A fitted model's guesses for possibly hypothetical materials (not simulated directly)

ML-DFT (r2SCAN) predicts that TlAlSiO4 in P2/m has an electron polaron mass of 1.60 m_e.
ML-DFT (r2SCAN) gives Na2UGeO6 in P42/m an electron polaron mass of 14.0 m_e.
ML-r²SCAN+rVV10 and r²SCAN predicts that Ba3Sn2O5S2 in I213 has an electron polaron mass of 0.51 m_e.
ML-r²SCAN+rVV10 and r²SCAN gives BiS2 in P21 an electron polaron mass of 0.41 m_e.
ML-r²SCAN+rVV10 and r²SCAN gives Li3SbSe4 in I-43m an electron polaron mass of 0.62 m_e.
ML-r²SCAN+rVV10 and r²SCAN predicts that Er6Lu6PtSeCl20 in P-1 has an electron polaron mass of 2.71 m_e.
ML-DFT (r2SCAN) gives Sr2ScGaO5 in Ima2 an electron polaron mass of 0.70 m_e.
ML-DFT (r2SCAN) gives Ce3Si2Se8I in C2/c an electron polaron mass of 6.5 m_e.
ML-DFT (r2SCAN) predicts that PrBi2O4Cl in P4/mmm has an electron polaron mass of 0.398 m_e.
ML-r²SCAN+rVV10 and r²SCAN gives SrLi4P10 in I4/mmm an electron polaron mass of 0.94 m_e.
ML-DFT (r2SCAN) gives MgAgSbO4 in Imma an electron polaron mass of 0.382 m_e.
ML-DFT (r2SCAN) predicts that Na4Ga3Si3O12I in P-43n has an electron polaron mass of 0.78 m_e.
ML-DFT (r2SCAN) predicts that LiMgVO4 in Pnma has an electron polaron mass of 14.0 m_e.
ML-DFT (r2SCAN) gives Ca2SiB2O7 in P-421m an electron polaron mass of 0.90 m_e.
ML-DFT (r2SCAN) predicts that Ba4CaSn5O15 in P4/mmm has an electron polaron mass of 0.312 m_e.
ML-DFT (r2SCAN) gives Na22Ge4S9 in P1 an electron polaron mass of 0.65 m_e.
ML-r²SCAN+rVV10 and r²SCAN gives Y2GaAg2Se5 in P21/c an electron polaron mass of 0.71 m_e.
ML-r²SCAN+rVV10 and r²SCAN gives Ca3Si6Ag2P6Se4 in Pc an electron polaron mass of 0.63 m_e.
ML-DFT (r2SCAN) gives GeMo2O8 in P4/n an electron polaron mass of 3.35 m_e.
ML-DFT (r2SCAN) gives BeAl2GeN4 in I-42m an electron polaron mass of 0.45 m_e.
ML-DFT (r2SCAN) predicts that magnesium tellurite (MgTeO3) in P21/m has an electron polaron mass of 2.29 m_e.
ML-r²SCAN+rVV10 and r²SCAN predicts that C12H12I3N2Sb in P-1 has an electron polaron mass of 3.49 m_e.
ML-DFT (r2SCAN) predicts that Zn2Si9As14 in P213 has an electron polaron mass of 0.67 m_e.
ML-r²SCAN+rVV10 and r²SCAN predicts that germanium selenide (GeSe) in Cmc21 has an electron polaron mass of 0.280 m_e.
ML-r²SCAN+rVV10 and r²SCAN gives Zn2Sb6Te4Se5S2 in P-3m1 an electron polaron mass of 0.227 m_e.
ML-DFT (r2SCAN) gives Ba7Y6PaAlO20 in C2/m an electron polaron mass of 9.7 m_e.
ML-DFT (r2SCAN) predicts that RbGeSbO5 in C2/c has an electron polaron mass of 0.52 m_e.
ML-DFT (r2SCAN) predicts that KPbClO6 in P6322 has an electron polaron mass of 1.59 m_e.
ML-DFT (r2SCAN) gives As2O2(O2) in P63 an electron polaron mass of 2.45 m_e.
ML-DFT (r2SCAN) gives Sr2HfSnO6 in R-3m an electron polaron mass of 0.66 m_e.
ML-DFT (r2SCAN) predicts that Sr4CaAu2Se8 in I4/mmm has an electron polaron mass of 0.44 m_e.
ML-DFT (r2SCAN) gives potassium zinc fluoride (KZnF3) in Pm-3m an electron polaron mass of 1.09 m_e.